Machine-learning estimates, not calculations

Substitutional P on the Si site next to an extra N atom between lattice sites in β-Si3N4 was studied in ML-predicted HSE06, where its binding energy associated with P_Si(+1) + N_i(0) → P_Si–N_i(+1) equals 0.42 eV.
The C_O-Cu_i complex in tetragonal SrTiO3 was studied in ML-HSE06, where its binding energy (positive if they attract) (between neutral defects) equals 1.32 eV.
Within ML-estimated HSE06, the In_Hf-Sr_Hf pair in ferroelectric orthorhombic HfO2 is found to have a binding energy (positive if they attract) (In_Hf(-1) + Sr_Hf(+1) → In_Hf–Sr_Hf(0)) of 0.6 eV.
A defect pair of a vanadium interstitial and a substitutional lanthanum impurity at the zinc site in zinc-blende ZnTe was studied in ML-predicted HSE06 hybrid DFT, where its binding energy of the complex (positive = bound) for $\mathrm{La_{Zn}}^{+}$ + $\mathrm{vanadium_{i}}^{+}$ -> ($\mathrm{La_{Zn}}$-$\mathrm{vanadium_{i}}$)$^{2+}$ equals -0.06 eV.
A complex of Be replacing a Mo atom and a H atom at an interstitial site in 2H-MoS2 (space group P63/mmc) was studied in ML-predicted HSE06, where its binding energy (positive if they attract) (Be_Mo(-1) + H_i(+1) → Be_Mo–H_i(0)) equals 1.27 eV.
Be on Hf's site next to Ga on Hf's site in Hf0.5Zr0.5O2 in hafnia's polar orthorhombic form, with Hf and Zr in alternate (001) planes was studied in ML-predicted HSE06, where its binding energy (positive if they attract) (Be_Hf(+1) + Ga_Hf(-1) → Be_Hf–Ga_Hf(0)) equals 1.19 eV.
The Ca_Si-K_i pair in alpha-quartz SiO2 was studied in ML-predicted HSE06, where its binding energy (positive if they attract) (Fermi level at the valence band's top) equals 0.12 eV.
A nearest-neighbor pair of a sodium atom at an interstitial site and nitrogen on the oxygen site in α-Al2O3 was studied in estimated HSE06, where its binding energy for all-neutral constituents equals 5.79 eV.
Within estimated HSE06, a Cl interstitial neighboring a vanadium interstitial in Si is found to have a complex binding energy (positive = bound) for E$_F$ at midgap of 0.67 eV.
Within surrogate HSE06, a nearest-neighbor pair of gallium in place of one germanium atom and arsenic at a germanium site in rutile GeO2 is found to have a pair binding energy (As_Ge(+1) + Ga_Ge(-1) → As_Ge–Ga_Ge(0)) of 0.46 eV.
Within ML-estimated HSE06, the first-neighbour pair formed by the Fe-on-Ga substitution and Ag occupying one Ga site in hexagonal GaN is found to have a binding energy of the pair in charge state 0 of 0.32 eV.
Within surrogate HSE06, a complex of As substituting for O and substitutional Be on the In sublattice in bixbyite In2O3 is found to have a binding energy (positive if they attract) (As_O(+5) + Be_In(-1) → As_O–Be_In(+4)) of 3.93 eV.